# Neural-network predictions for possibly hypothetical materials

melt-quenched amorphous Hf–Sb–Se (53 at.% Hf, 28 at.% Sb and 19 at.% Se) by ML-r²SCAN+rVV10 (remark: a learned potential made the glass) → elastic modulus (E) 78 GPa
amorphous Si52Ti24Al24 oxynitride with 10% N by ML-r²SCAN+rVV10 (remark: a learned potential made the glass) → elastic modulus (E) 97 GPa
melt-quenched amorphous bismuth boron oxide (B/(Bi+B) = 0.26) by ML-r²SCAN+rVV10 (remark: a learned potential made the glass) → elastic modulus (E) 44.3 GPa
melt-quenched amorphous SiLaTiHfOx (Si:La:Ti:Hf = 44:34:14:8) by ML-r²SCAN+rVV10 (remark: a learned potential made the glass) → elastic modulus (E) 82 GPa